Approximate values from a learned model for materials that may not exist (not first-principles results):

| Crystal | Symmetry | System | Theory | Remark | Result |
|---|---|---|---|---|---|
| Bi0.5Y0.5ScO3/Sr0.5Pb0.5Sn0.5Ti0.5O3 heterojunction (substrate: Sr0.5Ca0.5Zr0.5Ti0.5O3(001)) | - | - | an ML model of a dielectric-dependent hybrid+SOC | this method failed a lab check | valence band offset ΔEv (positive if lower in Sr0.5Pb0.5Sn0.5Ti0.5O3) 0.26 eV |
| amorphous Si49Hf27Y24 oxide | - | - | ML-r2SCAN+rVV10 | a learned potential made the glass | formation energy per atom (E_form) -3.38 eV atom⁻¹ |
| SrVO3/Si(110) interface, with segregated Bi | - | - | ML-r2SCAN with HSE06 band edges | this method failed a lab check | n-type Schottky barrier height 0.31 eV |
| perovskite CaSnO3(001) with a cubic CdSe(100) overlayer | - | - | ML-r2SCAN+rVV10 | this method failed a lab check | interfacial work of separation 0.87 J/m^2 |
| amorphous In65Ni15Zn13Ga7 oxide | - | - | ML-r2SCAN with HSE06's shift | a learned potential made the glass; this method failed a lab check | estimated optical gap E_opt from Tauc extrapolation 2.09 eV |
| bilayer NbPdTe5 | - | - | ML-r2SCAN+rVV10 | this method failed a lab check | work of adhesion 0.357 J/m^2 |
| CrFe5Rh6 | Immm | - | ML-r²SCAN | - | plasma energy ħω_p 3.85 eV |
| TaAl3/InGaAs2(001) interface | - | - | ML-r²SCAN | - | energy per unit interface area 1.08 J/m^2 |
| tetragonal FeRu2Zn2 intermetallic | No. 139 | - | ML-r²SCAN | - | modulus of rigidity 83 GPa |
| Hf2Au/3C-SiC(100) interface | - | - | ML-r²SCAN | - | energy per unit interface area 1.45 J/m^2 |
| amorphous Ta2O5-B2O3-HfO2 (molar ratio 54.4:21.1:24.6) | - | - | ML-r2SCAN+rVV10 | a learned potential made the glass | density 6.74 g/cm3 |
| amorphous Se44As25Ge23Sb8 | - | - | ML-r2SCAN with HSE06's shift | a learned potential made the glass; this method failed a lab check | estimated optical gap E_opt from Tauc extrapolation 1.11 eV |
| CsOH·2H2O | Pca21 | (010) surface | ML-r²SCAN | - | IP 5.50 eV |
| amorphous CaO-In2O3 (molar ratio 67.5:32.5) | - | - | ML-r2SCAN with HSE06's shift | a learned potential made the glass; this method failed a lab check | estimated optical gap E_opt from Tauc extrapolation 2.85 eV |
| rhombohedral scandium gallium oxide (Sc3GaO6) | No. 148 | - | ML-DD-r2SCANH with spin-orbit coupling | - | estimated VBM–CBM gap 7.49 eV |
| Fe(110) in contact with Si3N4(10−10) (β-silicon nitride structure) | - | - | ML-r2SCAN+rVV10 | this method failed a lab check | interfacial work of separation 3.03 J/m^2 |
| Ca2Hf7O16 | R-3 | Al on Hf's site | ML-r2SCAN with HSE06 band edges | further charges may be stable | (-1/0) charge transition level above the VBM 1.17 eV |
| La2W2O9 | P-1 | interstitial H | ML-DD-RSH-CAM | further charges may be stable | (-1/0) charge transition level above the VBM 5.19 eV |
| rhombohedral GeTe(11-20) with a PtO2(110) overlayer | - | - | ML-r2SCAN+rVV10 with HSE06 band edges | - | valence band offset ΔEv (positive if lower in GeTe) -1.17 eV |
| Bi | C2/m | dilute Cu solute | ML-r2SCAN+rVV10 | - | solution energy relative to the elemental solute 1.14 eV |
| amorphous ZnO-SiO2-SnO2-Ga2O3 (molar ratio 47.2:25.6:24.6:2.6) | - | - | ML-r2SCAN+rVV10 | a learned potential made the glass | elastic modulus (E) 95 GPa |
| tetragonal yttrium zinc carbide (YZn2C2) | No. 139 | (112) slab | ML-r²SCAN | - | work function φ 3.65 eV |
| orthorhombic cesium gadolinium nickel oxide (CsGdNiO3) | No. 63 | - | ML-r2SCAN+U | - | E_form -2.25 eV atom⁻¹ |
| ScGe(111)/InGaZnO4(11-20) stack | - | - | ML-r2SCAN+rVV10 with HSE06 band edges | this method failed a lab check | n-type Schottky barrier height -0.11 eV |
| cubic PdRh3 intermetallic | No. 221 | (221) slab | ML-r²SCAN | - | surface energy per unit area 2.17 J/m^2 |
| monoclinic CuBaAsSe3 | No. 11 | - | ML-r2SCAN+rVV10 | - | bulk modulus 47.2 GPa |
| Ag2CsAlH2F4 | I4/mmm | - | ML-HSE06 | - | estimated VBM–CBM gap 3.43 eV |
| C6H11N3 | C2/c | - | ML-r²SCAN | - | direction-averaged coefficient of linear thermal expansion (CLTE) at room temperature 25.6 ×10⁻⁶ K⁻¹ |
| amorphous ZrO2-doped SiO2 (16 mol% ZrO2) | - | - | ML-r2SCAN+rVV10 | a learned potential made the glass | elastic modulus (E) 66 GPa |
| MgTe0.375Se0.625/CdSe heterojunction (substrate: InAs(001)) | - | - | ML-HSE06+SOC | this method failed a lab check | valence band offset ΔEv (positive if lower in CdSe) -0.06 eV |
| Sr3Ir4Si4 | Immm | - | ML-r²SCAN | - | plasma energy ħω_p 3.24 eV |
| Fm-3m CaF2(110) on P42/nmc ZrO2(001), fit 2 | - | - | ML-r2SCAN+rVV10 with HSE06 band edges | - | valence band offset ΔEv (positive if lower in ZrO2) -1.86 eV |